Learned estimates of DFT results for real and hypothetical materials (not calculations):

| Crystal | Theory | Remark | Formation energy per atom [eV/atom] |
|---|---|---|---|
| amorphous Hf42B40Zr18 oxide | ML-r2SCAN+rVV10 | a learned potential made the glass | -3.29 |